{"formula": "CsSnCl3 (cesium tin chloride)", "sg": "R-3", "xc": "ML-r²SCAN", "electronic permittivity by r2SCAN": 3.16}
{"formula": "NaCa3OsO6", "sg": "R-3c", "xc": "ML-r2SCAN and HSE06", "static dielectric constant": 13.7}
{"formula": "Zr8Sc2O19", "sg": "C2", "case": "at 300 K", "xc": "ML-r²SCAN", "isotopically pure lattice thermal conductivity [W/(m K)]": 4.1}
{"formula": "Si8H18S2Te", "sg": "C2/c", "xc": "ML-HSE", "estimated band gap [eV]": 4.05}
{"formula": "TaS2/GaN(000-1) interface", "xc": "ML-r²SCAN", "interface energy [J/m²]": 0.87}
{"formula": "Si0.4375Ge0.5625–Al0.8125Ga0.1875As heterointerface, pseudomorphic on Ge(001)", "xc": "ML-HSE06 + spin-orbit coupling", "remark": "this method failed a lab check", "hole barrier from the first layer into the second [eV]": 0.75}
{"formula": "Cu3Na4Ba9F28", "sg": "C2/c", "xc": "ML-r2SCANh", "static dielectric constant": 10.5}
{"formula": "AgMg2AlO4", "sg": "I-42m", "case": "neutral Ag vacancy, Ag-rich", "xc": "ML-r²SCAN", "formation energy [eV]": 1.04}
{"formula": "amorphous Sb53Y42Ti5 oxynitride with 7% N", "xc": "ML-r²SCAN", "remark": "a learned potential made the glass", "estimated gap with tail states [eV]": 2.75}
{"formula": "Y2Sm4Ge3O15", "sg": "I-42m", "xc": "ML-r2SCAN, quasi-harmonic to first order", "mean linear thermal expansion at 300 K by r2SCAN [10⁻⁶/K]": 7.1}
{"formula": "W7NiY16O48", "sg": "P1", "case": "Vac_Y, in the growth that favours it most", "xc": "ML-r2SCAN with HSE06 band edges", "remark": "further charges may be stable", "formation energy with Fermi level in mid gap [eV]": 3.82}
{"formula": "a-Si23.6Al15.1O44.1N17.2", "xc": "ML-r2SCAN+rVV10", "remark": "a learned potential made the glass", "density [g/cm³]": 2.79}
{"formula": "BiY4O4I", "sg": "Cmmm", "xc": "ML-r²SCAN", "electronic permittivity by r2SCAN": 6.97}
{"formula": "SnGa2BaSe6", "sg": "C2/c", "xc": "ML-HSE", "estimated band gap [eV]": 0.91}
{"formula": "NaTlMnBr6", "sg": "P312", "xc": "ML-r2SCAN+U+rVV10", "hole mass [m_e]": 2.15}
{"formula": "Pt2Si(112) covered by Bi(0001)", "xc": "ML-r2SCAN+rVV10", "remark": "this method failed a lab check", "work of separation [J/m²]": 1.22}
{"formula": "IrRhTi2", "sg": "Cmmm", "case": "(100) facet", "xc": "ML-r²SCAN", "surface energy [J/m2]": 2.27}
{"formula": "BiY3O7", "sg": "Cmcm", "case": "neutral Vac_Y, Y-rich", "xc": "ML-r²SCAN", "formation energy [eV]": 13.08}
{"formula": "Al0.6875Ga0.3125N–In0.3125Al0.4375Ga0.25N heterointerface, pseudomorphic on ZnO(0001)", "xc": "ML-HSE06 + spin-orbit coupling", "remark": "this method failed a lab check", "hole barrier from the first layer into the second [eV]": -0.32}
{"formula": "GdYO3", "sg": "R-3", "case": "(10-11) facet, from the bulk band edges", "xc": "ML-r²SCAN", "ionization potential [eV]": 5.42}
{"formula": "BeLi6O4", "sg": "P4_2/nmc", "xc": "ML-r²SCAN", "formation energy [eV/atom]": -2.16}
{"formula": "CuZn10GaS12", "sg": "Cm", "xc": "ML-r2SCAN+rVV10", "electron effective mass [m_e]": 0.211}
{"formula": "N2O3 (dinitrogen trioxide)", "sg": "P2_1", "xc": "ML-r2SCAN+D4", "remark": "without LO-TO splitting", "highest zone-center phonon [cm-1]": 1923}
{"formula": "a-Sn18.4Ga12.8Zn6.4O62.4", "xc": "ML-r²SCAN", "remark": "a learned potential made the glass", "static dielectric constant": 13.7}
{"formula": "Sc2GeTe3Se", "sg": "R3m", "case": "(0001) surface, from the bulk band edges", "xc": "ML-HSE", "ionization potential [eV]": 5.33}
{"formula": "Ag3GaIn3Gd5Ba4", "sg": "Pmm2", "xc": "ML-GGA-PBEsol", "bulk modulus [GPa]": 35.4}
{"formula": "Mg5SeS4", "sg": "R3m", "case": "(01-18) facet", "xc": "ML-r²SCAN", "ionization potential [eV]": 6.16}
{"formula": "Pd3S3IF2", "sg": "P42/mmc", "xc": "ML-PBEsol + spin-orbit coupling", "resistivity at 300 K [μΩ cm]": 37.6}
{"formula": "Im-3m Li(100) on P21 HfZrO4(001) [ferroelectric hafnia (100)]", "xc": "ML-r2SCAN+rVV10 with HSE06 band edges", "remark": "this method failed a lab check", "electron barrier [eV]": 0.88}
{"formula": "Zr2Cu", "sg": "Pa-3", "case": "neutral Vac_Zr, Zr-rich", "xc": "ML-r²SCAN", "formation energy [eV]": 2.32}
{"formula": "PrH2(111)/BiOCl(001)", "xc": "ML-r2SCAN+rVV10", "remark": "this method failed a lab check", "work of separation [J/m²]": 0.64}
{"formula": "amorphous lanthanum-antimony-tellurium (20 at.% La, 13 at.% Sb and 67 at.% Te)", "xc": "ML-r2SCAN+rVV10", "remark": "a learned potential made the glass", "Young's modulus [GPa]": 26.8}